Estimated by a model fitted to DFT

{"compound": "WS2", "space_group": "P63/mmc", "system": "Cr migration by the interstitial mechanism, bulk 2H, charge +2", "method": "estimated r²SCAN", "migration barrier [eV]": 1.02}
{"compound": "h-BN", "space_group": "P63/mmc", "system": "Al on B's site next to Ca on B's site", "method": "ML-estimated HSE", "binding energy (positive if they attract) (Al_B(0) + Ca_B(-1) → Al_B–Ca_B(-1)) [eV]": 0.3}
{"compound": "quartz (SiO2)", "space_group": "P3221", "system": "Hf–Ba complex (Hf_Si–Ba_Si)", "method": "ML-estimated HSE", "binding energy (positive if they attract) (Ba_Si(+2) + Hf_Si(0) → Ba_Si–Hf_Si(+2)) [eV]": 0.85}
{"compound": "bixbyite In2O3", "space_group": "Ia-3", "system": "Be on In's site next to Mo on In's site", "method": "estimated HSE", "binding energy (positive if they attract) (Be_In(-1) + Mo_In(+2) → Be_In–Mo_In(+1)) [eV]": 1.04}